compound	symmetry	functional	bulk modulus [GPa]
Ga3SbSe3	P3m1, trigonal	ML-r²SCAN+rVV10	38.3
K2O2	Pbam, orthorhombic	ML-r²SCAN+rVV10	40.6